# Learned estimates of DFT results for possibly hypothetical materials (not first-principles results)

We ran ML-r2SCAN with HSE06's shift on amorphous Al2O3–TiO2–SiO2 (32.5 mol% Al2O3, 53 mol% TiO2, 14.6 mol% SiO2) (remark: a learned potential made the glass; this method failed a lab check) and found that its estimated E_g (Tauc) is 4.29 eV.

When amorphous Ta63Al22B15 oxide is calculated with ML-r2SCAN with HSE06's shift (remark: a learned potential made the glass; this method failed a lab check), the estimated E_g (Tauc) is 4.82 eV.

When amorphous Ge22Te11Se67 (at.%) is calculated with ML-r2SCAN with HSE06's shift (remark: a learned potential made the glass; this method failed a lab check), the estimated E_g (Tauc) is 1.50 eV.

We ran ML-r2SCAN with HSE06's shift on amorphous ZrO2–La2O3–Y2O3–Al2O3 (83.7 mol% ZrO2, 7.6 mol% La2O3, 5.2 mol% Y2O3, 3.5 mol% Al2O3) (remark: a learned potential made the glass; this method failed a lab check) and found that its estimated E_g (Tauc) is 5.21 eV.

When amorphous HfO2–Nb2O5 (96.4 mol% HfO2, 3.6 mol% Nb2O5) is calculated with ML-r2SCAN with HSE06's shift (remark: a learned potential made the glass; this method failed a lab check), the estimated E_g (Tauc) is 4.62 eV.

We ran ML-r2SCAN with HSE06's shift on amorphous Ta2O5–GeO2–HfO2 (22.7 mol% Ta2O5, 42.9 mol% GeO2, 34.4 mol% HfO2) (remark: a learned potential made the glass; this method failed a lab check) and found that its estimated E_g (Tauc) is 5.03 eV.

When amorphous B59Si32Co9 oxide is calculated with ML-r2SCAN with HSE06's shift (remark: a learned potential made the glass; this method failed a lab check), the estimated E_g (Tauc) is 5.92 eV.

When amorphous Sn24Se76 (at.%) is calculated with ML-r2SCAN with HSE06's shift (remark: a learned potential made the glass; this method failed a lab check), the estimated E_g (Tauc) is 1.21 eV.

When amorphous MgO–ZrO2 (84 mol% MgO, 16 mol% ZrO2) is calculated with ML-r2SCAN with HSE06's shift (remark: a learned potential made the glass; this method failed a lab check), the estimated E_g (Tauc) is 4.92 eV.

We ran ML-r2SCAN with HSE06's shift on amorphous As26Sb25P49 (at.%) (remark: a learned potential made the glass; this method failed a lab check) and found that its estimated E_g (Tauc) is 0.67 eV.

When amorphous HfO2–Sc2O3–Ta2O5 (93 mol% HfO2, 4.3 mol% Sc2O3, 2.7 mol% Ta2O5) is calculated with ML-r2SCAN with HSE06's shift (remark: a learned potential made the glass; this method failed a lab check), the estimated E_g (Tauc) is 5.26 eV.

We ran ML-r2SCAN with HSE06's shift on amorphous In12As26Se62 (at.%) (remark: a learned potential made the glass; this method failed a lab check) and found that its estimated E_g (Tauc) is 1.50 eV.

When amorphous Ge16Te76Se8 (at.%) is calculated with ML-r2SCAN with HSE06's shift (remark: a learned potential made the glass; this method failed a lab check), the estimated E_g (Tauc) is 0.65 eV.

When amorphous As24Ge14Se62 is calculated with ML-r2SCAN with HSE06's shift (remark: a learned potential made the glass; this method failed a lab check), the estimated E_g (Tauc) is 1.69 eV.

We ran ML-r2SCAN with HSE06's shift on amorphous Al0.7Si0.14La0.08Zr0.08O0.69N0.61 (remark: a learned potential made the glass; this method failed a lab check) and found that its estimated E_g (Tauc) is 4.19 eV.

We ran ML-r2SCAN with HSE06's shift on amorphous Al2O3–GeO2–B2O3 (76.1 mol% Al2O3, 16.5 mol% GeO2, 7.3 mol% B2O3) (remark: a learned potential made the glass; this method failed a lab check) and found that its estimated E_g (Tauc) is 5.11 eV.

When amorphous W0.56Zr0.44O1.53N0.69 is calculated with ML-r2SCAN with HSE06's shift (remark: a learned potential made the glass; this method failed a lab check), the estimated E_g (Tauc) is 3.20 eV.

When amorphous Si0.91Al0.09O1.3N0.43 is calculated with ML-r2SCAN with HSE06's shift (remark: a learned potential made the glass; this method failed a lab check), the estimated E_g (Tauc) is 5.75 eV.

We ran ML-r2SCAN with HSE06's shift on amorphous Si64Al27Zr9 oxynitride with 11% N (remark: a learned potential made the glass; this method failed a lab check) and found that its estimated E_g (Tauc) is 5.11 eV.

We ran ML-r2SCAN with HSE06's shift on amorphous SiO2-TiO2 (molar ratio 63:37) (remark: a learned potential made the glass; this method failed a lab check) and found that its estimated E_g (Tauc) is 4.72 eV.

We ran ML-r2SCAN with HSE06's shift on amorphous As43Te35Se22 (at.%) (remark: a learned potential made the glass; this method failed a lab check) and found that its estimated E_g (Tauc) is 0.91 eV.

When amorphous Ti31Al30Hf29P10 oxide is calculated with ML-r2SCAN with HSE06's shift (remark: a learned potential made the glass; this method failed a lab check), the estimated E_g (Tauc) is 4.33 eV.

When amorphous Ge48Te19S33 (at.%) is calculated with ML-r2SCAN with HSE06's shift (remark: a learned potential made the glass; this method failed a lab check), the estimated E_g (Tauc) is 0.66 eV.

When amorphous Ge5As45Se50 (at.%) is calculated with ML-r2SCAN with HSE06's shift (remark: a learned potential made the glass; this method failed a lab check), the estimated E_g (Tauc) is 1.46 eV.

We ran ML-r2SCAN with HSE06's shift on amorphous Ge27P16Te25S32 (at.%) (remark: a learned potential made the glass; this method failed a lab check) and found that its estimated E_g (Tauc) is 0.91 eV.

When amorphous Mo69Ge31 oxide is calculated with ML-r2SCAN with HSE06's shift (remark: a learned potential made the glass; this method failed a lab check), the estimated E_g (Tauc) is 4.09 eV.

When amorphous Si0.65B0.35O1.56N0.17 is calculated with ML-r2SCAN with HSE06's shift (remark: a learned potential made the glass; this method failed a lab check), the estimated E_g (Tauc) is 6.40 eV.

We ran ML-r2SCAN with HSE06's shift on amorphous Y2O3–SiO2–B2O3–Ta2O5 (47.2 mol% Y2O3, 37.4 mol% SiO2, 8.1 mol% B2O3, 7.3 mol% Ta2O5) (remark: a learned potential made the glass; this method failed a lab check) and found that its estimated E_g (Tauc) is 5.52 eV.

We ran ML-r2SCAN with HSE06's shift on amorphous Nb60Te27Se13 (at.%) (remark: a learned potential made the glass; this method failed a lab check) and found that its estimated E_g (Tauc) is 2.13 eV.

When amorphous Sn67W20Ga13 oxide is calculated with ML-r2SCAN with HSE06's shift (remark: a learned potential made the glass; this method failed a lab check), the estimated E_g (Tauc) is 3.32 eV.

When amorphous Zn48Sb4S48 is calculated with ML-r2SCAN with HSE06's shift (remark: a learned potential made the glass; this method failed a lab check), the estimated E_g (Tauc) is 2.22 eV.

When amorphous Nb88Si12 oxide is calculated with ML-r2SCAN with HSE06's shift (remark: a learned potential made the glass; this method failed a lab check), the estimated E_g (Tauc) is 4.21 eV.